P in Cu at 850 K | ML-DFT-r2SCAN | ΔG_seg (bulk → GB) -0.83 eV
Sb impurity in W at T = 550 K | ML-DFT-r2SCAN | ΔG_seg (bulk → GB) -1.84 eV
Au impurity in Cu at T = 700 K | ML-DFT-r2SCAN | ΔG_seg (bulk → GB) -0.32 eV
Cd impurity in Ti at T = 600 K | ML-DFT-r2SCAN | ΔG_seg (bulk → GB) -0.26 eV